Task: estimate the ML-r2SCAN meta-GGA result for AsAuAgAl [No. 160].
Answer: Drude plasma frequency 4.2 eV

Q: What does ML-r²SCAN+rVV10 give for BaGeSeS$_{8}$ [No. 63]?
A: The CBM effective mass is 1.1 m_0.

Task: estimate the ML-r²SCANh result for SiN2 [P43212].
Answer: high-frequency relative permittivity 4.5

Task: estimate the ML-r²SCAN with HSE06 band edges result for the point defect Cr$_\text{Na}$ in sodium metavanadate (NaVO$_{3}$) [No. 2] (in the growth that favours it most) (remark: further charges may be stable).
Answer: formation energy ΔE$_{f}$ with the Fermi level at the center of the bandgap 0.5 eV

Q: What does ML-HSE06 + SOC give for the In$_{0.3125}$Ga$_{0.6875}$As/Al$_{0.4375}$Ga$_{0.5625}$As$_{0.5625}$P$_{0.4375}$ heterojunction, pseudomorphic on InAs(110) (remark: this method failed a lab check)?
A: The valence-band offset (In$_{0.3125}$Ga$_{0.6875}$As minus Al$_{0.4375}$Ga$_{0.5625}$As$_{0.5625}$P$_{0.4375}$) is 0.2 eV.

Q: What does ML-r2SCAN meta-GGA give for amorphous SiO2/HfO2 with an oxide layer of Cs, at 3.6×10¹⁴ cations/cm² (remark: a learned potential made the glass; this method failed a lab check; the HfO2 is largely crystalline)?
A: The threshold voltage shift ΔV$_{th}$ is -2.19 V.

Q: What does an ML model of the study of a defect (r²SCAN+rVV10, against HSE06's band edges) give for the point defect Mo$_\text{V}$ in vanadium(V) oxide (V$_{2}$O$_{5}$) [No. 12] (remark: further charges may be stable)?
A: The defect formation energy at mid-gap under the most favorable growth conditions is -0.9 eV.

Task: estimate the ML-r²SCAN+rVV10 result for TlHgPS$_{3}$ (110) [No. 64] (from the bulk band edges).
Answer: ionization energy 5.6 eV

Q: What does ML-r²SCAN+rVV10 give for Ba(110) on Ti5Si3(10−10) (Mn5Si3 structure) (remark: this method failed a lab check)?
A: The work of separation is 1.8 J/m2.

Task: estimate the ML-r²SCAN+rVV10 result for Cmcm titanium disilicide (021) on Fm-3m sodium chloride (100) (remark: this method failed a lab check).
Answer: work of separation 0.2 J/m2

Task: estimate the ML-r2SCAN meta-GGA result for CsAsH4 [Cmcm].
Answer: CBM effective mass 0.6 m_0

Q: What does ML-r²SCAN+rVV10 give for Fm-3m lanthanum nitride (100) on R-3m calcium cyanamide (11-20), coincidence cell 2 (remark: this method failed a lab check)?
A: The work of separation is 0.8 J/m2.